Predictions of a model fitted to DFT for materials that may not exist:

Na2CaPaS4 (P2/m), for T = 300 K / ML-r2SCAN meta-GGA / isotope-pure lattice thermal conductivity (LTC) 3.4 W/m·K
Ca3P2 (P-3m1) / ML-r²SCAN+rVV10 / isotopically pure average lattice thermal conductivity at 300 K (r2SCAN, BTE) 3.4 W/m·K
Rb3Cr3Cu4Mo2O16 (P2/c), at 300 K / ML-r²SCAN+U / isotope-pure lattice thermal conductivity (LTC) 3.4 W/m·K
BaSr2CaSb2O (I4mm) / ML-r2SCAN meta-GGA / isotopically pure average lattice thermal conductivity at 300 K (r2SCAN, BTE) 2.43 W/m·K
CaTm2Se2SO (P-1), temperature: 300 / ML-r²SCAN+rVV10 / isotopically pure average lattice thermal conductivity at 300 K (r2SCAN, BTE) 3.09 W/m·K
Cs2Ga2O(NbO4)2 (P-1), for T = 300 K / ML-r2SCAN meta-GGA / isotope-pure lattice thermal conductivity (LTC) 0.91 W/m·K
Y2Sc2Ag2Sn3S11 (Pnma), temperature: 300 / ML-r²SCAN+rVV10 / isotopically pure average lattice thermal conductivity at 300 K (r2SCAN, BTE) 0.77 W/m·K
ZnB2Pd4O11 (Cc), for T = 300 K / ML-r²SCAN+rVV10 / isotope-pure lattice thermal conductivity (LTC) 10.2 W/m·K